Formula & Space group & System & Theory & Remark & Result \\
\hline
a-Mg$_{0.63}$Sn$_{0.37}$O$_{1.37}$ & - & - & ML-r2SCAN+rVV10 & a learned potential made the glass & density 4.80 g/cm³ \\
amorphous As76Sc17V7 oxide & - & - & ML-HSE & a learned potential made the glass & estimated gap with tail states 4.46 eV \\
Cs$_{2}$MgZnF$_{6}$ & #2 & - & ML-HSE & - & estimated band gap 7.80 eV \\
RuRh$_{2}$Ge$_{4}$ & #12 & - & ML-r²SCAN & - & formation energy -0.34 eV/atom \\
Tl(0001) on In2O3(0001) (corundum structure) & - & - & ML-r2SCAN+rVV10 with HSE06 band edges & - & electron barrier -0.26 eV \\
amorphous S60Ti40 oxynitride with 26% N & - & - & an ML model of a learned potential & - & density 3.56 g/cm³ \\
GdBe3N3 & P63/mmc & - & ML-HSE & - & estimated band gap 2.27 eV \\
V$_{9}$Co$_{8}$Ag$_{4}$ & #166 & - & ML-r²SCAN & - & resistivity at 300 K 81 μΩ cm \\
a-Sb$_{0.77}$Se$_{0.23}$ & - & - & ML-r2SCAN+D3 & a learned potential made the glass & formation energy -0.04 eV/atom \\
Ag$_{2}$CdSiTe$_{4}$ & #121 & point defect Cd$_\text{Ag}$ & ML-r2SCAN+rVV10 with HSE06 band edges & further charges may be stable & transition level above valence band (+1/0) 1.10 eV \\
Ta$_{3}$Cr & #152 & - & ML-r²SCAN & - & formation energy 0.09 eV/atom \\
Hf3Rh5 on AlGaN2(000-1) & - & - & ML-r²SCAN & - & interface energy 1.72 J/m² \\
Rh$_{2}$AuSn & #53 & (010) face & ML-r²SCAN & - & work function 4.86 eV \\
ZnN$_{2}$H$_{4}$Po & #4 & - & ML-HSE & - & electronic permittivity 4.50 \\
La$_{3}$ZrNi$_{8}$ & #6 & - & ML-r²SCAN & - & estimated band gap 0.00 eV \\
MgHg$_{2}$Te$_{3}$ & #36 & - & ML-r2SCAN+rVV10 & - & bulk modulus 40.8 GPa \\
Mn$_{18}$H$_{30}$C$_{7}$N$_{3}$ & #2 & - & ML-r2SCAN+rVV10 & - & electron effective mass 4.6 m_e \\
amorphous aluminum silicon scandium oxynitride (Al$_{0.45}$Si$_{0.44}$Sc$_{0.11}$O$_{1.106}$N$_{0.409}$) & - & - & an ML model of a learned potential & - & density 2.88 g/cm³ \\
Ca$_{6}$Cu$_{6}$P$_{2}$O$_{17}$ & #1 & - & ML-HSE & - & estimated band gap 2.99 eV \\
MgNiGe$_{2}$ & #11 & neutral point defect Va$_\text{Ni}$, μ_Ni at the Ni-rich limit & ML-r²SCAN & - & formation energy 1.14 eV \\
FeSr$_{4}$Ir$_{3}$ & #25 & - & ML-r2SCAN+rVV10 & - & formation energy -0.15 eV/atom \\
C$_{10}$H$_{18}$O$_{10}$Sr & #2 & - & ML-r²SCAN & - & electron effective mass 7.7 m_e \\
InY3N4 & Cm & N vacancy & ML-DD-RSH-CAM & further charges may be stable & transition level above valence band (+1/0) 2.27 eV \\
Pm-3m ErMg(111) on Fm-3m HfC(100) & - & - & ML-r2SCAN+rVV10 & this method failed a lab check & work of separation 2.50 J/m² \\